ML-r2SCAN+rVV10 with HSE06 band edges gives a NbN(100) (Fm-3m)/GeO2(100) (P4_2/mnm) Schottky contact (remark: this method failed a lab check) an electron injection barrier of -0.1 eV.
ML-r2SCAN+rVV10 with HSE06 band edges predicts that Pm-3m YAg(100) on F-43m GaP(111)B (remark: this method failed a lab check) has an electron injection barrier of 1.2 eV.
ML-r2SCAN+rVV10 with HSE06 band edges predicts that a MoO2(101) (P4_2/mnm)/BaSi2O5(100) (Pnma) Schottky contact (remark: this method failed a lab check) has an electron injection barrier of 1.6 eV.
ML-r2SCAN+rVV10 with HSE06 band edges gives P4/mmm CuAu(101) on Fm-3m NaI(100) (remark: this method failed a lab check) an electron injection barrier of 2.1 eV.
ML-r2SCAN+rVV10 with HSE06 band edges gives a TiW(111) (Fd-3m) [bcc (111)]/PrOBr(001) (P4/nmm) Schottky contact (remark: this method failed a lab check; 4f levels left out) an electron injection barrier of 1.0 eV.
ML-r2SCAN+rVV10 with HSE06 band edges gives a MoC(10-10) (P-6m2)/Mg2Ge(111) (Fm-3m) Schottky contact (remark: this method failed a lab check) an electron injection barrier of 0.1 eV.
ML-r2SCAN+rVV10 with HSE06 band edges gives a V2GaC(0001) (P6_3/mmc)/BiVO4(010) (Pbcn) Schottky contact, fit 2 (remark: this method failed a lab check) an electron injection barrier of 0.4 eV.
ML-r2SCAN+rVV10 with HSE06 band edges gives Pm-3m RuAl(100) on P4/nmm AgLaOS(001) (remark: this method failed a lab check) an electron injection barrier of 0.8 eV.
ML-r2SCAN+rVV10 with HSE06 band edges predicts that a Ti2AlC(0001) (P6_3/mmc)/Bi2Te3(0001) (R-3m) Schottky contact (remark: this method failed a lab check) has an electron injection barrier of -0.7 eV.
ML-r2SCAN+rVV10 with HSE06 band edges gives Pbcn Mo2C(101) on Fm-3m LiH(100) (remark: this method failed a lab check) an electron injection barrier of 1.1 eV.
ML-r2SCAN+rVV10 with HSE06 band edges predicts that a TaIr3(110) (Pm-3m)/SrBiO3(010) (P2_1/c) Schottky contact (remark: this method failed a lab check) has an electron injection barrier of 0.0 eV.
ML-r2SCAN+rVV10 with HSE06 band edges gives Pm-3m Sc3InN(100) on P42/mnm ZnF2(101) (remark: this method failed a lab check) an electron injection barrier of 0.8 eV.
ML-r2SCAN+rVV10 with HSE06 band edges predicts that a ScSe(100) (Fm-3m)/SnF4(001) (I4/mmm) Schottky contact (remark: this method failed a lab check) has an electron injection barrier of 0.0 eV.
ML-r2SCAN+rVV10 with HSE06 band edges gives a Ti3SiC2(0001) (P6_3/mmc)/AlInAs2(112) (P-4m2) [zincblende (110)] Schottky contact (remark: this method failed a lab check) an electron injection barrier of 0.4 eV.
ML-r2SCAN+rVV10 with HSE06 band edges gives a Bi(01-12) (R-3m)/CaPdF6(01-12) (R-3) Schottky contact (remark: this method failed a lab check) an electron injection barrier of 0.7 eV.
ML-r2SCAN+rVV10 with HSE06 band edges predicts that a LaB6(111) (Pm-3m)/BeTe(110) (F-43m) Schottky contact (remark: this method failed a lab check) has an electron injection barrier of 1.4 eV.
ML-r2SCAN+rVV10 with HSE06 band edges gives an Al(100) (Fm-3m)/Ba2ZnN2(110) (I4/mmm) Schottky contact (remark: this method failed a lab check) an electron injection barrier of 0.0 eV.
ML-r2SCAN+rVV10 with HSE06 band edges predicts that a Sb(0001) (R-3m)/Ba2ZrS4(001) (I4/mmm) Schottky contact (remark: this method failed a lab check) has an electron injection barrier of 0.2 eV.
ML-r2SCAN+rVV10 with HSE06 band edges predicts that a Co2Al9(101) (P2_1/c)/Mg2Ge(111) (Fm-3m) Schottky contact (remark: this method failed a lab check) has an electron injection barrier of 0.1 eV.
ML-r2SCAN+rVV10 with HSE06 band edges gives a Mg(10-10) (P6_3/mmc)/CuGaSe2(101) (I-42d) Schottky contact (remark: this method failed a lab check) an electron injection barrier of 0.3 eV.
ML-r2SCAN+rVV10 with HSE06 band edges predicts that a Hf(0001) (P6_3/mmc)/Ga2AsP(100) (P-4m2) [zincblende (110)] Schottky contact (remark: this method failed a lab check) has an electron injection barrier of 0.8 eV.
ML-r2SCAN+rVV10 with HSE06 band edges gives a Co2AlSi2(01-11) (P-3m1)/C(100) (Fd-3m) Schottky contact (remark: this method failed a lab check) an electron injection barrier of 4.4 eV.
ML-r2SCAN+rVV10 with HSE06 band edges gives a LaCuO3(01-12) (R-3c)/BaSnO3(110) (Pm-3m) Schottky contact, fit 3 (remark: this method failed a lab check) an electron injection barrier of 0.5 eV.
ML-r2SCAN+rVV10 with HSE06 band edges predicts that Fm-3m TiN(100) on F-43m YNiBi(110) (remark: this method failed a lab check) has an electron injection barrier of 0.3 eV.